To the reader: each result here is what a machine-learned model estimates the named functional would give, not a calculation or measurement. Some random noise has been added.

Estimated HSE06 predicts the pairing energy for neutral pair from neutral constituents (positive if bound) for In on Ga's site next to interstitial Pd in zinc-blende GaAs (F-43m) to be 0.3 eV.
Checked the estimated HSE06 binding energy of the complex (neutral pair from neutral constituents, energy released on pairing) for the Wᵢ-O_P associate in zinc blende gallium monophosphide (F4̄3m, #216) and got about 1.20 eV.
Within the estimated HSE06 approximation, the binding energy (positive if they attract) (between neutral defects) for the iron-sulfur pair (Feᵢ–S(N)) in alpha-GaN takes the value 0.9 eV.
Using estimated r2SCAN, we find that the relaxed work of adhesion for the Co(0001)/MgWO₄(010) stack with Cr impurities at 8.7e14 cm⁻² between the layers (remark: not checked against measurements) is 1.7 J m⁻².
For the (Cuᵢ + Ga_Al) complex in alpha-Al₂O₃, the complex binding energy (positive if bound) for neutral defects at the estimated HSE06 level of theory is 0.9 eV.
Note on an interface between TiIr (relaxed from COD 1523519) and Si(110) containing a substitutional Sn atom (remark: an idealized interface): segregation energy per atom (most stable interface position minus a position inside the semiconductor) with estimated r2SCAN is about -0.3 eV.
Evaluating the cumulative binding energy for a dopant-vacancy complex of composition Sb3AsV in diamond-cubic germanium (Fd-3m, no. 227) (remark: all defects neutral) with estimated HSE06 gives 6.1 eV.
The dopant segregation energy for the N-on-Ge substitution sitting between the Gd₃Si₅ film and the Ge(111) surface (remark: an idealized interface), according to estimated r2SCAN, is -2.1 eV.
In the case of a defect pair of a substitutional In impurity and a substitutional Cu impurity (In_{Ge}–Cu_{Ge}) in germanium, the binding energy Eb for neutral pair from neutral constituents (positive if bound) from estimated HSE06 is 0.8 eV.
Question: For Cd on Ga's site next to interstitial Na in InGaZnO4 (P2/m, an ordered alloy), what is the binding energy (positive if they attract) (between neutral defects) in estimated HSE06? Answer: 3.3 eV.
The predicted complex binding energy (positive = bound) for neutral pair from neutral constituents for silicon incorporated on the oxygen sublattice next to interstitial molybdenum in alpha-Al2O3 (R-3c, No. 167), using estimated HSE06, is about 5.5 eV.
Estimated r2SCAN+rVV10 | the CoAl(110)/MgO(001) interface with 1.3e15 Mn atoms per square centimetre (remark: this method failed a lab check: a work of adhesion's change between two substrates) | relaxed separation work (lower of the values for leaving the impurity on the film or on the substrate) | 2.0 J m⁻²
